| crystal | space group | system | functional | remark | result |
|---|---|---|---|---|---|
| orthorhombic As2Ca3Cu10O21 | Cmmm, #65 | - | ML-r2SCAN | - | enthalpy of formation -1.19 eV per atom |
| amorphous SiO2–HfO2 dielectric stack incorporating a layer of Bi–La–O with cation fractions of 75% Bi and 25% La | - | - | ML-r2SCAN | a learned potential made the glass; this method failed a lab check; the HfO2 is largely crystalline | threshold-voltage change (ΔVTH) -0.712 V |
| Ta3Be12C10 | P4/mmm | (001) surface | ML-r2SCAN | - | surface energy per unit area 1.47 J/m^2 |
| SrCa/SiO2 gate stack | - | - | ML-r2SCAN | a learned potential made the glass | unrelaxed W_sep 3.17 J/m^2 |
| monoclinic In2Ni8Se3SiTiZr8 | Pm, #6 | - | ML-PBEsol | - | estimated VBM–CBM gap 0.00 eV |
| triclinic ZnSe (zinc(II) selenide) | P1, #1 | Zn-on-Se antisite | ML-r²SCAN+rVV10 with HSE06 band edges | further charges may be stable | charge-state transition level (0/−1) referenced to the VBM 2.08 eV |
| V2C/In2AsP(110) | - | - | ML-r²SCAN with HSE06 band edges | this method failed a lab check | n-type Schottky barrier height -0.14 eV |
| monoclinic GaO5OsSr | C2/c, #15 | - | ML-r²SCAN and HSE06 | - | high-frequency dielectric constant ε∞ 5.05 |
| Au(Cr) alloy at 550 K | - | - | ML-r2SCAN | - | grain-boundary segregation free energy ΔG_seg -0.10 eV |
| monoclinic CeVO4 (cerium orthovanadate) | C2/c, #15 | (010) facet, from the bulk band edges | ML-HSE06 | - | ionization potential 6.12 eV |
| P63/mmc LaSeF(0001) on Fd-3m C(110) | - | - | ML-r²SCAN+rVV10 | this method failed a lab check | work per unit area to separate the interface into two free surfaces 0.87 J/m^2 |
| monolayer SnSe on Y(0001) | - | - | ML-r²SCAN+rVV10 | - | unrelaxed work of adhesion 3.91 J/m^2 |
| Fm-3m PbSe(110)/I-42d CuInSe2(110) heterointerface | - | - | ML-r²SCAN+rVV10 with HSE06 band edges | - | valence band step from CuInSe2 to PbSe 0.14 eV |
| melt-quenched amorphous (ZrO2)0.52(HfO2)0.37(TiO2)0.11 | - | - | ML-r²SCAN+rVV10 | a learned potential made the glass | density 6.84 g/cm³ |
| Ba2VSi2O8 | P4bm | - | ML-r²SCAN+U | without LO-TO splitting | highest-frequency Γ mode without LO–TO splitting 1099 1/cm |
| cubic HfIrZn4 | F-43m, #216 | (110) facet | ML-RPBE | - | energy of nitrogen adsorption with the revised Perdew–Burke–Ernzerhof (RPBE) functional -0.66 eV |
| VSb2/6H-SiC(000-1) | - | - | ML-r²SCAN with HSE06 band edges | this method failed a lab check | n-type Schottky barrier height 1.30 eV |
| monoclinic Bi2O5S | Pc, #7 | - | ML-r2SCAN | - | mh* 1.80 mₑ |
| rhombohedral Ag5Cu15MgSn3 | R3, #146 | (0001) facet | ML-r2SCAN | - | surface energy per unit area 0.98 J/m^2 |
| Al0.625Ga0.375N/In0.0625Al0.5Ga0.4375N on Al0.0625Ga0.9375N(0001) | - | - | ML-HSE06+SOC | this method failed a lab check | conduction band step from Al0.625Ga0.375N to In0.0625Al0.5Ga0.4375N -0.38 eV |
| orthorhombic CaF2 (calcium fluoride) | Pnma, #62 | substitutional O on the F site, growth conditions giving the lowest defect formation energy | ML-r²SCAN with HSE06 band edges | further charges may be stable | defect formation energy with EF halfway between the VBM and CBM 0.81 eV |
| melt-quenched amorphous La0.67Zr0.19Si0.14O1.052N0.409 | - | - | ML-r²SCAN+rVV10 | a learned potential made the glass | formation energy relative to the pure elements -3.02 eV per atom |
| monoclinic B2BrO6Sr2Y | P21/m, #11 | - | ML-r2SCAN | - | r2SCAN electronic dielectric constant 3.02 |
| monoclinic Mn3(AsO4)2 (manganese(II) arsenate) | P21/c, #14 | (010) facet, from the bulk band edges | ML-HSE06 | - | ionization potential 7.11 eV |